Machine-learning estimates for known or invented materials:

Q: What does ML-DFT-r2SCAN give for SrCa₂MoN₄ (space group Pmn2₁, #31)?
A: The electron effective mass along [001] is 1.57 mₑ.

Q: What does ML-r2SCAN+U give for Ce₂Tm₂Cl₃O₄F (space group P-1, #2)?
A: The electron effective mass along [001] is 11.5 mₑ.

Q: What does ML-r2SCAN+rVV10 give for Cr₂Se₂S (space group R-3m, #166)?
A: The electron effective mass along [001] is 2.33 mₑ.

Task: estimate the ML-r2SCAN+U result for CaCo₃V₂O₈(OH)₂ (space group R-3m, #166).
Answer: electron effective mass along [001] 10.7 mₑ